tetragonal SnO₂(100) with a tetragonal BaTe₂(101) overlayer; ML-r2SCAN+rVV10 with HSE06 band edges; valence band offset of BaTe₂ with respect to SnO₂ 3.14 eV
orthorhombic SbIrS₄ in Pmn2₁, at 300 K; ML-r2SCAN+rVV10; isotope-pure lattice thermal conductivity (LTC) 16.8 W/(m·K)
tetragonal Ba₁₂Zn₂In₈Ge₇Ir₇ in I4/mmm; ML-r2SCAN; ΔHf -0.61 eV per atom
orthorhombic Nb₂Ge₃Bi₂O₁₃ in Pmmn, beryllium at an interstitial site; an ML model of the study of a defect (r2SCAN, against HSE06's band edges) (remark: further charges may be stable); defect formation energy E_f (EF at midgap, most favorable chemical potentials) 1.65 eV
(112)-oriented tetragonal Ir₂ZrAu surface in I4/mmm; ML-r2SCAN; work function Φ 4.73 eV
melt-quenched amorphous GeSbTe (atomic ratio Ge:Sb:Te = 32:23:45); ML-r2SCAN+rVV10 (remark: a learned potential made the glass); formation energy per atom (E_form) 0.07 eV per atom
melt-quenched amorphous Si–Mg–B–O–N (22.1 at.% Si, 13.4 at.% Mg, 3.9 at.% B, 54.5 at.% O and 6.1 at.% N); ML-r2SCAN+rVV10 (remark: a learned potential made the glass); density ρ 2.61 g cm⁻³
Ce5Cr2S12 in C2/m; ML-r2SCAN; predicted E_gap 0.00 eV